Estimates for ideal, clean interfaces

CuAu (101) bonded to ReB2 (11−20) / ML-r²SCAN+rVV10 (remark: this method has passed no lab check, and failed one on pairs that react) / work of separation: 3.34 J m⁻²
ZrN (100)/VRh3 (110) junction / ML-r²SCAN+rVV10 / work of separation: 3.5 J m⁻²
Mo (110)/AuSn4 (010) junction / ML-r²SCAN+rVV10 / work of separation: 2.9 J m⁻²
I4/m Nb5Se4(110) on P63/mmc Zr3Al3C5(0001) / ML-r²SCAN+rVV10 / work of separation: 1.45 J m⁻²
Zn (0001) bonded to Mo-ended SrMoO3 (001) / ML-r²SCAN+rVV10 (remark: this method has passed no lab check, and failed one on pairs that react) / work of separation: 1.25 J m⁻²
LaCu2 (0001)/FeNi3 (111) junction / ML-r²SCAN+rVV10 / work of separation: 3.45 J m⁻²
PtSi (011)/RuB2 (001) junction / ML-r²SCAN+rVV10 / work of separation: 3.06 J m⁻²
P63/m Si3N4(10-10) on R-3 BaSnF6(10-10) / ML-r²SCAN+rVV10 / work of separation: 0.9 J m⁻²
Ba3In2O6 (001)/SrHfO3 (010) junction / ML-r²SCAN+rVV10 / work of separation: 2.72 J m⁻²
Ti (0001) bonded to rock salt-structured TaN (110) / ML-r²SCAN+rVV10 (remark: this method has passed no lab check, and failed one on pairs that react) / work of separation: 4.75 J m⁻²
ScF3 (110)/TiS3 (10-1) junction / ML-r²SCAN+rVV10 / work of separation: 0.41 J m⁻²
TaO2 (110)/BaAl2Te4 (100) junction / ML-r²SCAN+rVV10 (remark: this method failed a lab check: work of separation) / work of separation: 0.85 J m⁻²